Q: What does ML-r2SCAN give for FePd8Sc2 (C2/m, #12)?
A: The solar energy absorption of an opaque layer is 40.9 %.

Q: What does ML-r2SCAN give for Ga6CoRhBa (P312, #149)?
A: The constant-volume specific heat (Cv, 298 K) is 0.297 J/(g K).